Surrogate-model predictions

crystal  symmetry  system  method  result
zinc-blende GaAs  F-43m  Mg on Ga's site next to P on As's site  estimated DFT-HSE06  Eb (> 0 is attractive) for (Mg_Ga–P_As)[1-] from Mg_Ga[1-] + P_As[0] 0.19 eV
low quartz (SiO2)  -  B_Si-Cu_i associate  ML-DFT-HSE06  Eb (> 0 is attractive) for neutral defects 6.24 eV
hafnon (HfSiO4)  -  B_Si-F_i associate  ML-predicted DFT-HSE06  Eb (> 0 is attractive) for (B_Si–F_i)[0] from B_Si[0] + F_i[0] 1.77 eV
wurtzite GaN  P63mc  Sc on Ga's site next to interstitial Mn  surrogate DFT-HSE06  Eb (> 0 is attractive) for (Sc_Ga–Mn_i)[1+] from Sc_Ga[0] + Mn_i[1+] 0.33 eV